Machine-learning estimates, not calculations

{"compound": "polar orthorhombic HfO2", "system": "complex of Ni occupying one Hf site and a single F interstitial at nearest-neighbour separation", "method": "ML-estimated HSE06", "remark": "shallow levels aren't counted", "CBM-referenced depth of ε(+1/0) [eV]": 5.43}